Estimates for ideal, clean interfaces

Within ML-r2SCAN+rVV10, cubic Mo3Si(111) deposited on trigonal MgCl2(0001) (remark: this method failed a lab check: work of separation) is found to have an ideal work of separation (W_sep) of 0.6 J/m². Within ML-r2SCAN+rVV10, monoclinic TaSe3(10-2) deposited on monoclinic TaS3(10-2) is found to have an ideal work of separation (W_sep) of 0.4 J/m². rhombohedral SrCN2(01-12) deposited on cubic InSb(100) was studied in ML-r2SCAN+rVV10, where its ideal work of separation (W_sep) equals 0.4 J/m². monoclinic LuNbO4(010) deposited on tetragonal BaWO4(101) was studied in ML-r2SCAN+rVV10, where its ideal work of separation (W_sep) equals 0.6 J/m². Fm-3m NdTe(100) on P-6m2 WC(10-10) was studied in ML-r2SCAN+rVV10, where its ideal work of separation (W_sep) equals 2.2 J/m². tetragonal HfO2(101) deposited on orthorhombic TcP3(100) was studied in ML-r2SCAN+rVV10, where its ideal work of separation (W_sep) equals 0.9 J/m². Within ML-r2SCAN+rVV10, trigonal SiTe2(0001) deposited on orthorhombic Ca2Si(001) (remark: this method failed a lab check: work of separation) is found to have an ideal work of separation (W_sep) of 1.2 J/m². Within ML-r2SCAN+rVV10, hexagonal Co(10-11) deposited on TiSi2(021) (Cmcm) is found to have an ideal work of separation (W_sep) of 3.6 J/m². cubic CoSi2(110) deposited on cubic ScSe(100) was studied in ML-r2SCAN+rVV10, where its ideal work of separation (W_sep) equals 2 J/m². anti-ThCr2Si2-type Gd2BiO2(001) deposited on cubic Mo3Ge(100) was studied in ML-r2SCAN+rVV10, where its ideal work of separation (W_sep) equals 2.9 J/m². Within ML-r2SCAN+rVV10, tetragonal Pt3Ge(112) deposited on tetragonal HgCdTe2(100) [zincblende (110)] (remark: this method failed a lab check: work of separation) is found to have an ideal work of separation (W_sep) of 1.4 J/m². cubic FeNi3(110) deposited on cubic ZnSe(110) was studied in ML-r2SCAN+rVV10 (remark: this method failed a lab check: work of separation), where its ideal work of separation (W_sep) equals 1.6 J/m². TaN(10-10) (P-62m) deposited on cubic RbBr(110) was studied in ML-r2SCAN+rVV10 (remark: this method failed a lab check: work of separation), where its ideal work of separation (W_sep) equals 0.7 J/m². Cmc21 ZrGeTe4(010) on Pbam Bi2Al4O9(010) was studied in ML-r2SCAN+rVV10, where its ideal work of separation (W_sep) equals 0.2 J/m². orthorhombic CsCuO(100) deposited on orthorhombic BaBr2(100) was studied in ML-r2SCAN+rVV10, where its ideal work of separation (W_sep) equals 0.4 J/m². Ce(001) in contact with ZrO2(001) (baddeleyite structure) was studied in ML-r2SCAN+rVV10 (remark: this method failed a lab check: a work of adhesion's change between two substrates), where its separation work equals 2.1 J/m². Ce(001) in contact with Si-terminated V3Si(111) (A15 structure) was studied in ML-r2SCAN+rVV10 (remark: this method has passed no lab check, and failed one on pairs that react), where its separation work equals 3.2 J/m². Pn-3m Ag2O(110) on F-43m CdS(110) was studied in ML-r2SCAN+rVV10, where its ideal work of separation (W_sep) equals 1.1 J/m². Within ML-r2SCAN+rVV10, tetragonal MoSi2(001) deposited on antifluorite Na2O(111) (remark: this method failed a lab check: work of separation) is found to have an ideal work of separation (W_sep) of 0.7 J/m². face-centered cubic Ag(111) deposited on rhombohedral CaPtF6(11-20) was studied in ML-r2SCAN+rVV10 (remark: this method failed a lab check: work of separation), where its ideal work of separation (W_sep) equals 1 J/m². hexagonal NiSb(0001) deposited on rhombohedral RbErO2(10-14) was studied in ML-r2SCAN+rVV10 (remark: this method failed a lab check: work of separation), where its ideal work of separation (W_sep) equals 1.4 J/m². Within ML-r2SCAN+rVV10, hexagonal TaSi2(0001) deposited on CsCl-type LiTl(111) is found to have an ideal work of separation (W_sep) of 1.9 J/m². Within ML-r2SCAN+rVV10, orthorhombic ZrSi(010) deposited on brownmillerite Ba2In2O5(100) (remark: this method failed a lab check: work of separation) is found to have an ideal work of separation (W_sep) of 2.1 J/m². cubic BaSnO3(110) deposited on monoclinic HfSe3(10-1) was studied in ML-r2SCAN+rVV10, where its ideal work of separation (W_sep) equals 0.9 J/m².